Calculated results with some random noise added

According to approximate HSE06, one Zr atom in place of a host Hf atom in the first coordination shell of a vacancy on the O sublattice in monoclinic HfO2 has a transition level above valence band (0/-1) of 5.46 eV.